Neural-network predictions for possibly hypothetical materials (not calculations).

Ti3Zn [Pm-3m] / ML-r2SCAN / phonon contribution to the Helmholtz free energy (T = 298 K) -10 meV/atom